Machine-learning estimates, not calculations

Q: What does ML-r2SCAN+rVV10 give for CdP₂(010)/Rb₂SnCl₆(100)?
A: The work of separation is 0.4 J/m².

Q: What does ML-r2SCAN+rVV10 give for Cmcm BaPd(010) on Cmce KO(110) (remark: this method failed a lab check: work of separation)?
A: The work of separation is 0.8 J/m².

Q: What does ML-r2SCAN+rVV10 give for Si(100)/K₃OI(110)?
A: The work of separation is 0.4 J/m².

Q: What does ML-r2SCAN+rVV10 give for Yb(110)/NbRuSb(110) (remark: this method failed a lab check: work of separation)?
A: The work of separation is 2.5 J/m².

Task: estimate the ML-r2SCAN+rVV10 result for R-3m PtTe(0001) on Pm-3n V3Si(100).
Answer: work of separation 2.2 J/m²

Q: What does ML-r2SCAN+rVV10 give for CrB₄(100)/Na₂O(110) (remark: this method failed a lab check: work of separation)?
A: The work of separation is 2.7 J/m².

Task: estimate the ML-r2SCAN+rVV10 result for NdZn(110)/Ba₂ZnSb₂(110) (remark: this method failed a lab check: work of separation).
Answer: work of separation 0.9 J/m²

Task: estimate the ML-r2SCAN+rVV10 result for Pm-3m Ti3AlC(100) on Cmcm ZrSi2(001).
Answer: work of separation 3 J/m²

Task: estimate the ML-r2SCAN+rVV10 result for bcc W(111)/BiOF(001) (remark: this method failed a lab check: work of separation).
Answer: work of separation 1.3 J/m²

Q: What does ML-r2SCAN+rVV10 give for AlN(101̄0)/CuGaO₂(011̄2)?
A: The work of separation is 1.5 J/m².

Q: What does ML-r2SCAN+rVV10 give for Pd₂Si(101̄0)/Ir₄Si₅(100)?
A: The work of separation is 3.5 J/m².

Q: What does ML-r2SCAN+rVV10 give for TaNi₂(112)/Ir(100)?
A: The work of separation is 5.5 J/m².

Task: estimate the ML-r2SCAN+rVV10 result for AlB₂(101̄1)/YSi(010).
Answer: work of separation 2.1 J/m²

Q: What does ML-r2SCAN+rVV10 give for R-3m B13C2(01-12) on P63/mcm Hf5Si3(10-10)?
A: The work of separation is 4.8 J/m².

Q: What does ML-r2SCAN+rVV10 give for PtGe(001)/Zr₃Te(100)?
A: The work of separation is 3 J/m².

Task: estimate the ML-r2SCAN+rVV10 result for ScPd₃(100)/Ti₂C(100).
Answer: work of separation 3.3 J/m²